Learned estimates of DFT results.

a Pd(001)/V₂C(111) stack was studied in ML-r2SCAN+rVV10 (remark: this method failed a lab check), where its interface separation energy equals 4.25 J m⁻².
Within ML-r2SCAN+rVV10, a Fe(110)/B-terminated TiB₂(0001) stack (remark: this method failed a lab check) is found to have an interface separation energy of 5.55 J m⁻².
Rh(111) on CoSi(110) (FeSi structure) was studied in ML-r2SCAN+rVV10 (remark: this method failed a lab check), where its interface separation energy equals 4.32 J m⁻².
Within ML-r2SCAN+rVV10, a Ni(111)/Ru-terminated RuSi(111) stack (remark: this method failed a lab check) is found to have an interface separation energy of 3.85 J m⁻².
an Al(111)/KBr(001) stack was studied in ML-r2SCAN+rVV10 (remark: this method failed a lab check), where its interface separation energy equals 0.26 J m⁻².
a Mg(0001)/WSi₂(001) stack was studied in ML-r2SCAN+rVV10 (remark: this method failed a lab check), where its interface separation energy equals 2.16 J m⁻².
Within ML-r2SCAN+rVV10, a Rh(001)/KCl(001) stack (remark: this method failed a lab check) is found to have an interface separation energy of 0.57 J m⁻².
Within ML-r2SCAN+rVV10, a Ta(110)/BiOCl(001) stack (remark: this method failed a lab check) is found to have an interface separation energy of 0.81 J m⁻².
Within ML-r2SCAN+rVV10, a CoAl(110)/Si-terminated La₂SiO₅(010) stack (remark: this method failed a lab check) is found to have an interface separation energy of 0.97 J m⁻².
Within ML-r2SCAN+rVV10, a Ni(111)/CaF₂(110) stack (remark: this method failed a lab check) is found to have an interface separation energy of 0.60 J m⁻².
Within ML-r2SCAN+rVV10, an Au(001)/ZrSi(111) stack (remark: this method failed a lab check) is found to have an interface separation energy of 2.78 J m⁻².
Within ML-r2SCAN+rVV10, a W(110)/Ga-terminated Ti₂GaC(0001) stack (remark: this method failed a lab check) is found to have an interface separation energy of 4.42 J m⁻².